Estimates, from a fitted model

For each compound: ML-estimated band gap energy [electron-volts]; ML-estimated shear modulus G [GPa]; ML-estimated Debye temperature [K]
NdLuO3: 5.43 78 400
Bi0.83Y0.17VO4 (#141): 2.71 35.8 320
Bi1 Br1 O2 Sn1 (#139): 2.15 26.5 210
Si0.02Ge0.98Se2: 2.34 12.7 180
Li0.04Na0.96SnP: 0.98 20.2 270
Fe1 La4 O1 S9 Sb2: 1.10 26.3 260
Ca1 O2 Zn1: 4.38 61 490
Pnma BCoO4Sn: 3.00 49.5 440
Ba1.97Sr0.03YAlTe5: 1.46 17.2 180
Na3 O20 P4 Sc3 Sr4: 5.81 55 530
Ag2 Ge1 Hg1 S1 Se3 (#8): 1.31 13.4 160
Ga1 In2 P3: 1.75 39.0 340
zinc metagermanate: 4.75 64 490
Ag2 Al2 Bi2 Cl8 Se3: 1.99 9.5 160
KSb0.2As0.8P2S6: 2.74 9.4 210
Pm-3m K0.99Na0.01Br: 7.22 7.7 170
SrPd(PO4)2: 2.10 38.0 410
SnSb0.91Bi1.09Te4: 0.22 19.1 160
As2 Cr1 K3 S8 (#15): 1.52 9.4 210
KCl0.04F0.96: 10.05 16.0 330
Hg1 I1 P1 S3: 2.55 10.9 160
Cs2 I6 La1 Rb1: 4.03 4.89 97
Sr3B2N4: 3.49 30.4 350
Fe3 Mn1 O20 Rb3 S6: 3.13 24.6 360